# Surrogate-model predictions for known or invented materials

With ML-r2SCAN+rVV10 with HSE06 band edges, we obtain for Fm-3m Au(111)/P6_3mc AlN(0001)B, lattice match 3 (remark: this method failed a lab check) a Schottky barrier to the valence band of 2.36 eV. Calculations on Im-3m W(110)/Pbcn CaNb2O6(100) with ML-r2SCAN+rVV10 with HSE06 band edges (remark: this method failed a lab check) yield a Schottky barrier to the valence band of 3.87 eV. Calculations on P6_3/mmc TaS2(0001)/Pnma YAlO3(001) with ML-r2SCAN+rVV10 with HSE06 band edges (remark: this method failed a lab check) yield a Schottky barrier to the valence band of 1.98 eV. Calculations on Fm-3m NiSi2(110)/P-43m Cu3NbSe4(100) with ML-r2SCAN+rVV10 with HSE06 band edges (remark: this method failed a lab check) yield a Schottky barrier to the valence band of 1.15 eV.